Surrogate-model predictions for possibly hypothetical materials

Calculations on the (104) surface of tetragonal In2VTi (P4/mmm) with an ML model of the study of adsorption in HSE06 (starting from r²SCAN's structures) yield an energy of adsorption of OH from the Heyd–Scuseria–Ernzerhof (HSE06) functional of -1.64 eV.